a TiAl contact on Si(001), with Sb segregated at the interface was studied in ML-r²SCAN, where its interface energy equals 0.6 J m⁻².
Within ML-r2SCAN with HSE06 band edges, a HfCo contact on Si(110) (remark: this method failed a lab check) is found to have an n-SBH of 0.4 eV.
Within ML-HSE06 + SOC, a Ga$_{0.125}$In$_{0.875}$As/AlSb$_{0.375}$As$_{0.625}$ heterostructure (substrate: In$_{0.8125}$Ga$_{0.1875}$P(110)) (remark: this method failed a lab check) is found to have an electron barrier from In$_{0.875}$Ga$_{0.125}$As into AlAs$_{0.625}$Sb$_{0.375}$ of 0.8 eV.
Within ML-r²SCAN, a-Al$_2$O$_3$ with an Al$_3$Ba metal gate, with 2 O/nm² at the interface (remark: a learned potential made the glass; this method failed a lab check) is found to have a WF_eff of 3.3 eV.
monoclinic K$_2$UIBr$_5$ in Cm was studied in ML-r2SCAN+U, where its hole effective mass m$_p$* equals 10 m_e.
Within ML-r²SCAN, an Er$_3$Si$_5$ contact on O-terminated diamond(001) is found to have an interface energy of -3.8 J m⁻².
Within ML-HSE06, Na$_4$Al$_3$Ge$_3$O$_{12}$Cl sodalite is found to have a high-frequency dielectric constant ε$_∞$ of 2.3.
Within ML-r²SCAN, the (118) surface of Ba2IrS4 in I4/mmm is found to have an electron work function of 4.3 eV.
Within ML-r²SCAN, tetragonal Zr$_6$Sc$_3$Bi$_6$Pd$_5$ intermetallic in I4mm is found to have an unscreened plasma frequency of 2.4 eV.
Within ML-HSE06, YSiH9C9O4 in P1 (remark: without LO-TO splitting) is found to have a highest optical phonon frequency at Γ of 3337 1/cm.
Within ML-HSE06 + SOC, MgS0.3125Se0.6875/In0.8125Al0.1875As0.9375P0.0625 on InP(001) (remark: this method failed a lab check) is found to have an electron barrier from MgS$_{0.3125}$Se$_{0.6875}$ into In$_{0.8125}$Al$_{0.1875}$As$_{0.9375}$P$_{0.0625}$ of -0.9 eV.
Within ML-r²SCAN, VCrCo6 in P4/mmm is found to have an unscreened plasma frequency of 4.0 eV.
Within ML-r2SCAN+rVV10, Pnnm CuSe2(010) on Fm-3m SrS(100) (remark: this method failed a lab check) is found to have a work of separation per unit area of 0.4 J m⁻².
The point defect F$_\text{O}$ in monoclinic GeSi$_2$O$_6$ in C2/c was studied in ML-HSE06 (remark: further charges may be stable), where its ε(+/0) − E$_v$ equals 4.0 eV.
Within ML-r²SCAN, a (10$\bar{1}$7)-oriented surface of rhombohedral Mn$_5$Ir$_4$Pt intermetallic in R$\bar{3}$m is found to have an electron work function of 4.6 eV.
Within ML-r2SCAN+rVV10, In8SbP7 in Pm is found to have an estimated bandgap energy of 0.7 eV.